# Machine-learning estimates for possibly hypothetical materials (not first-principles results)

We ran ML-r²SCAN on a CsSbBrF3(110) slab in I-42m, #121 and found that its surface energy is 0.12 J/m2.
We ran ML-r²SCAN on the (0001) surface of AgAsTeO6 in P312 and found that its surface energy is 0.35 J/m2.